Machine-learning estimates, not calculations

ML-r2SCAN+rVV10 gives TiSi (210)/TaP (001) a W_sep of 4 J m⁻².
ML-r2SCAN+rVV10 predicts that SrNb₄O₆ (001)/InP (100) (remark: this method failed a lab check: work of separation) has a W_sep of 1.3 J m⁻².
ML-r2SCAN+rVV10 gives YZn (100)/hexagonal C (0001) a W_sep of 1.2 J m⁻².
ML-r2SCAN+rVV10 gives P63/mmc InSe(0001) on P63/m PrBr3(10-10) a W_sep of 0.2 J m⁻².
ML-r2SCAN+rVV10 gives hexagonal C (0001)/LuNiSb (100) (remark: this method failed a lab check: work of separation) a W_sep of 0.5 J m⁻².
ML-r2SCAN+rVV10 gives P63/mmc Mg(0001) on I4/mmm Sr2ZnN2(110) (remark: this method failed a lab check: work of separation) a W_sep of 1 J m⁻².
ML-r2SCAN+rVV10 predicts that R-3m Sr2NI(10-14) on R-3 ZnSnF6(01-12) has a W_sep of 0.7 J m⁻².
ML-r2SCAN+rVV10 gives WC (112̄0)/SrMg (111) a W_sep of 2.6 J m⁻².